{"compound": "Mg4P6N12Se", "space_group": "I-43m", "method": "ML-r2SCAN", "me* (DOS) [m_e]": 0.47}
{"compound": "SrZn₂SiHgSe₅S", "space_group": "P4/m", "method": "ML-r2SCAN", "me* (DOS) [m_e]": 0.258}